Values estimated by a neural network for real and hypothetical materials (not simulated directly)

Formula & Symmetry & System & Method & Result \\
\hline
double perovskite ZrMgLa$_2$O$_6$ & - & - & ML-r²SCAN+U & hole effective mass m$_h$* 3.2 m₀ \\
spinel Rh$_2$CdO$_4$ & - & - & ML-r2SCAN & hole effective mass m$_h$* 4 m₀ \\
lanthanum yttrium magnesium oxide (LaYMgO$_4$) & P4/nmm, No. 129 & - & ML-r2SCAN & G-modulus 74 GPa \\
Ga$_2$AsP(100) [P$\bar{4}$m2] [zincblende (110)]/Si$_3$Ge(110) [P$\bar{4}$m2] [diamond structure (100)] interface, lattice match 2 & - & - & ML-r²SCAN+rVV10 with HSE06 band edges & VBO (Ga$_2$AsP relative to Si$_3$Ge) -0.2 eV \\
strontium lanthanum telluride (SrLa$_3$Te$_4$) & Cmmm, No. 65 & - & ML-r2SCAN & G-modulus 26 GPa \\
W2Mn3Co & R-3m & (01-15) surface & ML-r2SCAN & electron work function 4.3 eV \\
lanthanum vanadium oxide (LaV$_7$O$_{19}$) & P321, No. 150 & (10$\bar{1}$0) slab, from the bulk band edges & ML-HSE06 & ionisation energy 10.0 eV \\
SrMn$_2$P$_2$O$_8$ & P2/c, No. 13 & - & ML-r²SCAN+U+rVV10 & m$_e$* 0.5 m₀ \\